glassy Te-Si-Sn-Sb (30 at.% Si, 11 at.% Sn and 7 at.% Sb, balance Te)
functional: ML-DFT (r2SCAN)
remark: a learned potential made the glass
static dielectric constant: 19.2